Values estimated by a neural network for possibly hypothetical materials.

ML-r2SCAN+rVV10 run on monoclinic HfZrO4(001) [ferroelectric hafnia (100)] grown on Nb(100), fit 3 (remark: this method failed a lab check) finished: work of separation W_sep = 2.64 J/m²
ML-r2SCAN+rVV10 run on GaP(111)B grown on NaTlO2(10-14) (remark: this method failed a lab check) finished: work of separation W_sep = 1.28 J/m²
ML-r2SCAN+rVV10 run on La10Si8O3(10-10) grown on CaCrO4(100) (remark: this method failed a lab check) finished: work of separation W_sep = 1.74 J/m²
ML-r2SCAN+rVV10 run on TmTl(100) grown on CdZnTe2(100) [zincblende (110)], fit 2 (remark: this method failed a lab check) finished: work of separation W_sep = 1.92 J/m²
ML-r2SCAN+rVV10 run on Cu2ZnSnSe4(100) grown on hexagonal GaN(10-10) (remark: this method failed a lab check) finished: work of separation W_sep = 1.00 J/m²
ML-r2SCAN+rVV10 run on Pt2Te3(0001) grown on BaO(100) (remark: this method failed a lab check) finished: work of separation W_sep = 0.42 J/m²
ML-r2SCAN+rVV10 run on I41/amd TiO2(101) on F-43m ZrCoBi(100), fit 2 (remark: this method failed a lab check) finished: work of separation W_sep = 1.43 J/m²
ML-r2SCAN+rVV10 run on ThIr5(0001) grown on ScAl3N4(010) [wurtzite (11-20)] (remark: this method failed a lab check) finished: work of separation W_sep = 2.71 J/m²
ML-r2SCAN+rVV10 run on AlB2(10-12) grown on InN(11-20) (remark: this method failed a lab check) finished: work of separation W_sep = 2.58 J/m²
ML-r2SCAN+rVV10 run on LaPd3(100) grown on Co2AlSi2(0001) (remark: this method failed a lab check) finished: work of separation W_sep = 3.58 J/m²
ML-r2SCAN+rVV10 run on HfO2(010) [Pbca] grown on ScAl3(111) (remark: this method failed a lab check) finished: work of separation W_sep = 2.18 J/m²
ML-r2SCAN+rVV10 run on ThSe2(101) grown on SrCaSn(001) (remark: this method failed a lab check) finished: work of separation W_sep = 1.07 J/m²